Machine-learning estimates, not calculations

ML-HSE06 run on wurtzite AlN, complex of barium at an aluminum site and a tin atom occupying an aluminum site (remark: shallow levels aren't counted) finished: +2/+1 level relative to the VBM = 0.63 eV
ML-estimated HSE06 run on monoclinic HfO2, arsenic atom occupying an oxygen site next to sodium substituting for hafnium (remark: shallow levels aren't counted) finished: 0/-2 ionization level above the VBM = 3.04 eV
ML-estimated HSE06 run on 2H-WSe2 in P63/mmc, complex of substitutional germanium on the tungsten sublattice and a silicon atom occupying a tungsten site (remark: shallow levels aren't counted) finished: -1/-2 charge-state transition energy above the VBM = 0.65 eV
surrogate HSE06 run on β-Ga2O3, Ti at a site normally held by Ga adjacent to an interstitial Cl atom (remark: shallow levels aren't counted) finished: transition level for +2/+1 relative to the VBM = 2.28 eV
estimated HSE06 run on sapphire (Al2O3), complex of Zn substituting for Al and one Sb atom in place of a host Al atom at nearest-neighbour separation (remark: shallow levels aren't counted) finished: transition level above valence band (-1/-3) = 7.31 eV
ML-estimated HSE06 run on cubic GaAs, C on Ga's site next to La on Ga's site (remark: shallow levels aren't counted) finished: transition level above valence band (+1/0) = 1.22 eV
ML-predicted HSE06 run on crystalline InGaZnO4, with Ga and Zn ordered in rows, Ti substituting for In in the first coordination shell of Ag on the In sublattice (remark: shallow levels aren't counted) finished: thermodynamic charge transition level (+2/+1) from the valence band = 0.03 eV
estimated HSE06 run on 4H-SiC in P63mc, complex of B substituting for C and Pd on the Si sublattice at nearest-neighbour separation (remark: shallow levels aren't counted) finished: ε(-1/-2) above the valence band maximum = 2.32 eV
estimated HSE06 run on bixbyite In2O3, vacancy of O next to interstitial Cu (remark: shallow levels aren't counted) finished: E(+3/+1) − E_VBM = 2.03 eV
ML-predicted HSE06 run on germanium, nearest-neighbor pair of an oxygen atom at an interstitial site and a sulfur atom occupying a germanium site (remark: shallow levels aren't counted) finished: transition level for +2/+1 relative to the VBM = 0.28 eV
ML-predicted HSE06 run on silicon, interstitial Mn atom paired with the Ge_Si substitutional defect at nearest-neighbour distance (remark: shallow levels aren't counted) finished: ε(+1/0) referenced to the valence band edge = 1 eV
ML-predicted HSE06 run on hafnon, HfSiO4, V_Hf vacancy paired with a missing O atom (remark: shallow levels aren't counted) finished: ε(+3/+2) − E_V = 0.44 eV
ML-estimated HSE06 run on monoclinic ZrO2, As on the Zr site paired with a Ta_Zr substitution (remark: shallow levels aren't counted) finished: transition level above valence band (-2/-3) = 5.06 eV
ML-estimated HSE06 run on β-Si3N4, O_N-Y_Si complex (remark: shallow levels aren't counted) finished: (-2/-4) level measured from the valence band maximum = 5.67 eV
estimated HSE06 run on tetragonal rutile SnO2, arsenic on the tin site next to sulfur replacing an oxygen atom (remark: shallow levels aren't counted) finished: position of the +7/+5 level above the VBM = 0.21 eV
ML-estimated HSE06 run on hexagonal La2O3, substitutional hafnium on the lanthanum sublattice paired with a manganese atom at an interstitial site (remark: shallow levels aren't counted) finished: location of ε(+1/0) above the valence band edge = 4.13 eV
ML-HSE06 run on diamond, substitutional Cl on the C site adjacent to a vacant C site (remark: shallow levels aren't counted) finished: ε(-1/-2) − E_V = 5.24 eV
ML-predicted HSE06 run on h-BN, N_B-Co_i pair (remark: shallow levels aren't counted) finished: thermodynamic +2/+1 level above the valence band = 0.37 eV
surrogate HSE06 run on zinc-blende ZnS, interstitial C beside Nb replacing a Zn atom (remark: shallow levels aren't counted) finished: transition level for +2/+1 relative to the VBM = 0.34 eV
ML-predicted HSE06 run on rhombohedral LaAlO3, As occupying one O site and Zr on the Al sublattice side by side (remark: shallow levels aren't counted) finished: transition level above valence band (+1/0) = 2.33 eV
surrogate HSE06 run on bixbyite Y2O3, nearest-neighbour configuration of the O monovacancy and Ni at an interstitial site (remark: shallow levels aren't counted) finished: transition level for +4/+3 relative to the VBM = 1.04 eV
estimated HSE06 run on rutile TiO2, Ge_Ti-Sc_Ti pair (remark: shallow levels aren't counted) finished: +1/0 level, VBM-referenced = 0.34 eV
ML-HSE06 run on α-quartz SiO2 in P3221, S on the O site paired with a Cr interstitial (remark: shallow levels aren't counted) finished: transition level above valence band (0/-1) = 7.11 eV
ML-predicted HSE06 run on fluorite CaF2, Si_Ca-Mn_i pair (remark: shallow levels aren't counted) finished: +4/+3 ionization level above the VBM = 3.49 eV
ML-HSE06 run on cubic BAs in F-43m, Ni_B-H_i pair (remark: shallow levels aren't counted) finished: thermodynamic 0/-1 level above the valence band = 1.38 eV
estimated HSE06 run on wurtzite BeO, nearest-neighbor pair of an O vacancy and P in place of one Be atom (remark: shallow levels aren't counted) finished: location of ε(+5/+3) above the valence band edge = 1.36 eV
ML-HSE06 run on ZnTe in F-43m, complex of substitutional arsenic on the tellurium sublattice and a fluorine interstitial (remark: shallow levels aren't counted) finished: energy of the 0/-2 transition above the valence band top = 0.7 eV
ML-predicted HSE06 run on HfZrO4 in Pc, C in place of one O atom paired with Si replacing a Zr atom, an ordered alloy (remark: shallow levels aren't counted) finished: transition level above valence band (+1/-2) = 3.47 eV
ML-predicted HSE06 run on zinc-blende InP, complex of P in place of one In atom and a Cl_i interstitial (remark: shallow levels aren't counted) finished: transition level for 0/-1 relative to the VBM = 1.23 eV
ML-estimated HSE06 run on hexagonal GaN, C on the N sublattice in the first coordination shell of Y occupying one Ga site (remark: shallow levels aren't counted) finished: (+3/0) level measured from the valence band maximum = 0.31 eV
estimated DFT-HSE06 run on zircon (ZrSiO4), complex formed by the vanadium interstitial and N on the O site (remark: shallow levels aren't counted) finished: charge-state transition level (+4/+3) referenced to the VBM = 0.59 eV
ML-HSE06 run on fluorite CeO2, complex of arsenic at an oxygen site and nitrogen at an oxygen site (remark: shallow levels aren't counted) finished: ε(+8/+6) − E_V = 0.82 eV